These calculated values have been blurred a little, so none is exact.

Modelling an oxygen self-interstitial in α-Al2O3 (remark: the host may rearrange around O_i(+2)) with approximate r2SCAN meta-GGA, one finds that the (+2/+1) CTL above the VBM is about -0.29 eV.
The lowest energy found at a separation of 4.52 Å relative to the nearest-neighbor pair (charge state 0) for the zinc–tellurium complex (Zn_Si–Te_Si) in Si, according to approximate r2SCAN meta-GGA, is about 1.40 eV.
Question: For the tin–nitrogen complex (Sn_In–N_O) in InGaZnO4 (P2/m, no. 10, an ordered alloy), what is the metastable (+3/+2) CTL above the VBM in approximate HSE06 hybrid DFT? Answer: about 1.2 eV.
Approximate r2SCAN with HSE06 band edges p-type SBH for a scandium arsenide contact to AlGaSb2(001) (remark: this method failed a lab check: a barrier's change between two contacts on one III–V crystal; this method failed a lab check: a barrier's change between two nitrides or other such compounds on Si or Ge): about 0.56 eV.
Evaluating the dopant energy on the Ga sublattice deep inside Al0.5Ga0.5As, relative to the primary interface site for Mn in place of Al or Ga at the interface of Al0.5Ga0.5As on GaAs(001) (1.56×10¹⁴ per cm²) with approximate r2SCAN meta-GGA gives 0.04 eV.
In approximate HSE06 hybrid DFT, the binding energy of the complex for Fermi level in the middle of the gap (positive if bound) associated with the vacancy–lithium complex (V_Zn–Li_Zn) in ZnSe (remark: Li_Zn–v_Zn can rearrange into a lower defect) is -1.0 eV.
Next is the nitrogen–silicon complex (N_i–Si_Al) in AlN, where approximate HSE06 hybrid DFT puts the metastable acceptor ionization energy (0/-1) at 5.08 eV.
Within approximate r2SCAN meta-GGA, the lowest energy found at a separation of 4.56 Å relative to the nearest-neighbor pair (charge state +2) for the fluorine–fluorine complex (F_O–F_O) in rhombohedral perovskite LaAlO3 comes to about -0.2 eV.
Checked the approximate r2SCAN+rVV10 with HSE06 band edges n-type SBH for Ir(111) on BaWO4(101) (scheelite structure) and got 3.33 eV.
